formula, space group, functional, logarithmic volume derivative of the magnetic moment
LaYCu4P4Au4, P3m1, ML-r2SCAN meta-GGA, 1.13
CaMn₃Re₃Ge₆, Ibam, ML-r2SCAN meta-GGA, 1.07
Mo5N2, C2/c, ML-r2SCAN meta-GGA, 6.80
TaCoZnIr, Pmmm, ML-r2SCAN meta-GGA, 1.62